Q: What does ML-r²SCAN+rVV10 give for Ag(111) on PtSi(011) (MnP structure) (remark: this method failed a lab check)?
A: The ideal work of separation (W_sep) is 2.13 J m-2.